A fitted model's guesses for possibly hypothetical materials (not simulated directly)

We ran ML-HSE06 on Li2MnSnO4 (space group Pmc21) and found that its clamped-ion dielectric permittivity ε(∞) is 3.3.
When CoFeS2 (space group P-4m2) is calculated with ML-HSE06, the clamped-ion dielectric permittivity ε(∞) is 8.
We ran ML-HSE06 on C14H12ClNO2 (space group P-1) and found that its clamped-ion dielectric permittivity ε(∞) is 3.0.
When KTiO(NO3)3 (space group P21) is calculated with ML-r²SCAN, the clamped-ion dielectric permittivity ε(∞) is 2.6.
When BaBi2O6 (space group P-31m) is calculated with ML-r²SCAN, the ε_elec from r2SCAN is 4.0.
We ran ML-HSE06 on SrBi2Al2O7 (space group R32) and found that its clamped-ion dielectric permittivity ε(∞) is 3.3.
We ran ML-HSE06 on barium disilicate (space group Cmcm) and found that its clamped-ion dielectric permittivity ε(∞) is 2.9.
We ran ML-r²SCAN on Mg3ZnS4 (space group I-42m) and found that its ε_elec from r2SCAN is 4.1.
We ran ML-r²SCAN on magnesium tetraboride (space group Pnma) and found that its clamped-ion dielectric permittivity ε(∞) is 11.
We ran ML-HSE06 on Sr2CuO2(CO3) (space group I4/m) and found that its clamped-ion dielectric permittivity ε(∞) is 3.5.
When In3GaS4 (space group P21/m) is calculated with ML-r²SCAN, the ε_elec from r2SCAN is 7.6.
When Pt2SnO6 (space group Pm) is calculated with ML-r²SCAN, the clamped-ion dielectric permittivity ε(∞) is 6.4.
We ran ML-r²SCAN on Sr5Bi2O8 (space group I4/mmm) and found that its clamped-ion dielectric permittivity ε(∞) is 5.0.
We ran ML-r²SCAN on ErCuV2S8 (space group Cmc21) and found that its ε_elec from r2SCAN is 9.
We ran ML-r²SCANh on KSb(IO3)3(OH) (space group P-1) and found that its clamped-ion dielectric permittivity ε(∞) is 3.3.
When HoFeSiAg3Se6 (space group Pc) is calculated with ML-HSE06, the clamped-ion dielectric permittivity ε(∞) is 6.9.